# Approximate values from a learned model for materials that may not exist (not simulated directly)

With ML-r²SCAN+rVV10, we obtain for a film of P4mm BaTiO$_3$(100) on Fm$\bar{3}$m K$_2$O(111) (remark: this method failed a lab check) a work per unit area to separate the interface into two free surfaces of 1.40 J m⁻².